A fitted model's guesses

Formula; Method; Remark; Predicted Tauc gap [eV]
a-Se₅₇Te₃₅Ge₈; ML-r2SCAN with HSE06's shift; "a learned potential made the glass; this method failed a lab check"; 0.92
a-As₄₇Al₃₃Ge₂₀; ML-r2SCAN with HSE06's shift; "a learned potential made the glass; this method failed a lab check"; 1.52